{"compound": "trigonal Bi4SnSe7(10-13)", "space_group": "P-3m1", "method": "ML-r2SCAN+D4", "surface energy [J/m^2]": 0.40}
{"compound": "trigonal Pt3AuAg2(0001)", "space_group": "P-3m1", "method": "ML-r2SCAN+rVV10", "surface energy [J/m^2]": 1.41}
{"compound": "hexagonal ordered W0.5Mo0.5SeO(0001)", "space_group": "P-6m2", "method": "ML-r2SCAN+rVV10", "surface energy [J/m^2]": 0.21}
{"compound": "triclinic Cs2Ta(O2)F5(1-10)", "space_group": "P1", "method": "ML-r²SCAN", "surface energy [J/m^2]": 0.17}
{"compound": "trigonal Ti7ReS14I17(01-11)", "space_group": "P-3m1", "method": "ML-r2SCAN+rVV10", "surface energy [J/m^2]": 0.15}
{"compound": "monoclinic SrRh3Sb2(100)", "space_group": "C2/m", "method": "ML-r²SCAN", "surface energy [J/m^2]": 1.07}
{"compound": "HoNi4In", "space_group": "Cmmm", "system": "(201) surface", "method": "ML-r²SCAN", "surface energy [J/m^2]": 1.71}
{"compound": "cubic PtOsTe(111)", "space_group": "F-43m", "method": "ML-r2SCAN+rVV10", "surface energy [J/m^2]": 0.90}